ML estimates for materials that may not exist (not first-principles results).

crystal, symmetry, case, theory, remark, result
interface between Pt3Lu and HfO2, -, -, ML-DFT-r2SCAN, a learned potential made the glass, unrelaxed work of adhesion 2.4 J m-2
In24Ga7BN32, P1, (001) surface plane, ML-DFT-r2SCAN, -, E_surf 1.5 J m-2
ordered Ca0.25Sr0.75SnO3, P2/m, -, ML-DFT-HSE06, -, ε_∞ 3.7
largely disordered MgZn on amorphous HfO2, -, -, ML-DFT-r2SCAN, a learned potential made the glass; this method failed a lab check, "effective gate work function φ_m,eff 3.4 eV"
"amorphous Si0.595B0.243N0.162:H (26 at.% H, 2.027 g/cc)", -, -, ML-r2SCAN+rVV10, a learned potential made the glass, Young modulus 88 GPa
MgSiO3/SiGe, -, -, ML-r2SCAN with hybrid band edges, a learned potential made the glass; this method failed a lab check, conduction band discontinuity (MgSiO3 relative to SiGe) 2.8 eV
fcc Cu, -, (331) surface plane, ML-DFT-PBEsol, -, E_surf 2.0 J m-2
Ge4AsO, Pmm2, -, ML-DFT-r2SCAN, -, bulk modulus B 45 GPa
ThS3 bilayer, -, -, ML-r2SCAN+rVV10, this method failed a lab check, work of separation 0.28 J m-2
Hf, Im-3m, Mg at infinite dilution, ML-DFT-r2SCAN, -, enthalpy of dissolution of the solute from its elemental form 0.4 eV
Cu4Al, C2/m, (111) surface plane, ML-DFT-r2SCAN, -, work function 4.7 eV
Sc2SnO5, Pnnm, -, ML-G0W0 with spin-orbit coupling, -, predicted band-gap energy 5.5 eV
amorphous Ba-Hf-O (cation ratio Ba:Hf = 59:41), -, -, ML-r2SCAN+rVV10, a learned potential made the glass, mass density ρ_m 6.6 g cm⁻³
amorphous La-Ti-Al-Hf-O (cation ratio La:Ti:Al:Hf = 55:31:10:4), -, -, ML-r2SCAN with HSE06's shift, a learned potential made the glass; this method failed a lab check, predicted optical gap E_opt from Tauc extrapolation 4.7 eV
ScZn2Mn, I4/mmm, -, ML-DFT-r2SCAN, -, ΔH_f -0.2 eV/atom
monoclinic ZnV2O6(201) grown on tetragonal CuGaS2(101), -, -, ML-r2SCAN+rVV10 with HSE06 band edges, -, valence band offset ΔE_v (positive if lower in CuGaS2) -2.6 eV
GaP(110)/TaNi2Ga interface, -, -, ML-r2SCAN with HSE06 band edges, this method failed a lab check, Φ_Bn 1.2 eV
HfV8Ni5SnIr, P4/nmm, -, ML-DFT-r2SCAN, -, predicted band-gap energy 0.0 eV
CaSc8GaS10, P1, -, ML-DFT-r2SCAN, -, modulus of rigidity (G) 54 GPa
β-Ga2O3/β-Al1.5Ga0.5O3 on β-Al0.25Ga1.75O3(−201), -, -, an ML model of a dielectric-dependent hybrid + spin-orbit coupling, this method failed a lab check, conduction band offset ΔE_c (positive if lower in β-Ga2O3) 1.2 eV
amorphous Si31.5B11.1O13.2N44.2, -, -, ML-r2SCAN+rVV10, a learned potential made the glass, per-atom formation energy -1.4 eV/atom
"Fm-3m Al(111) on P4/mmm TiAlN2(110) [rock salt (100)], fit 4", -, -, ML-r2SCAN+rVV10, this method failed a lab check, work of separation 1.4 J m-2
Sr6BiAl(BS3)6, R-3, "neutral Al vacancy, Al-rich", ML-DFT-r2SCAN, -, E_form 5.9 eV
"amorphous indium-tellurium-sulfur (19 at.% In, 65 at.% Te and 16 at.% S)", -, -, ML-DFT-r2SCAN, a learned potential made the glass, zero-frequency dielectric constant 30
TiHfRuSi, F-43m, "v_Ru, under the most favorable growth conditions for the defect", ML-r2SCAN with HSE06 band edges, further charges may be stable, defect formation energy E^f for a mid-gap Fermi level 0.7 eV
amorphous (Ti0.58Zr0.23Hf0.19)O2, -, -, ML-DFT-r2SCAN, a learned potential made the glass, zero-frequency dielectric constant 26
As2GeSe4, R-3m, (0001) surface, ML-r2SCAN+rVV10, -, IP 5.3 eV
orthorhombic ZnSiN2(100) grown on cubic CaS(100), -, -, ML-r2SCAN+rVV10 with HSE06 band edges, -, valence band offset ΔE_v (positive if lower in CaS) -0.3 eV
Ba2MgAl2CuO12, P21/m, -, ML-DFT-r2SCAN, -, m_e* 9 m_0
aluminum containing dissolved cadmium at 650 kelvin, -, -, ML-DFT-r2SCAN, -, Gibbs free energy of grain boundary segregation -0.4 eV
LaCu2In2, P4/nmm, (111) surface plane, ML-r2SCAN+rVV10, -, work function 3.9 eV
"amorphous germanium-silicon-antimony-selenium (26 at.% Ge, 12 at.% Si, 25 at.% Sb and 37 at.% Se)", -, -, ML-r2SCAN with HSE06's shift, a learned potential made the glass; this method failed a lab check, predicted optical gap E_opt from Tauc extrapolation 0.7 eV